Surrogate-model predictions

formula  symmetry  system  functional  remark  result
beta-gallia  C2/m  complex formed by Ca incorporated on the Ga sublattice and Sr incorporated on the Ga sublattice (Ca_Ga–Sr_Ga)  ML-predicted HSE06  -  binding energy (positive if they attract) (Fermi level at the conduction band's bottom) -0.37 eV
sinoite (disilicon dinitride oxide)  -  complex formed by C incorporated on the N sublattice and Li in an interstitial position (C_N–Liᵢ)  ML-estimated HSE06  shallow levels aren't counted  transition level above valence band (+1/0) 1.43 eV
hexagonal La2O3  P-3m1  Fe on La's site next to Hf on La's site  surrogate HSE06  -  binding energy (positive if they attract) (Fe_La(0) + Hf_La(+1) → Fe_La–Hf_La(+1)) 0.23 eV
monoclinic hafnium dioxide  P2₁/c  complex formed by Ba incorporated on the Hf sublattice and vanadium in an interstitial position  surrogate HSE06  -  binding energy (positive if they attract) (Ba_Hf(-2) + vanadium_i(-1) → Ba_Hf–vanadium_i(-3)) 0.04 eV
theta-aluminium oxide  C2/m  complex formed by Ag incorporated on the Al sublattice and Co in an interstitial position (Ag_Al–Coᵢ)  ML-HSE06  -  binding energy (positive if they attract) (Ag_Al(0) + Co_i(+2) → Ag_Al–Co_i(+2)) 0.7 eV
diamond cubic elemental silicon  -  complex formed by Na in an interstitial position and Ni in an interstitial position (Naᵢ–Niᵢ)  ML-predicted HSE06  -  binding energy (positive if they attract) (Fermi level at mid-gap) 0.06 eV
cubic indium monophosphide  F4̄3m  complex formed by Fe incorporated on the In sublattice and Na incorporated on the In sublattice (Fe_In–Na_In)  ML-estimated HSE06  shallow levels aren't counted  transition level above valence band (0/-1) 0.24 eV
cassiterite (tin(IV) oxide)  -  complex formed by Ge incorporated on the Sn sublattice and Lu incorporated on the Sn sublattice (Ge_Sn–Lu_Sn)  ML-HSE06  shallow levels aren't counted  transition level above valence band (0/-1) 0.97 eV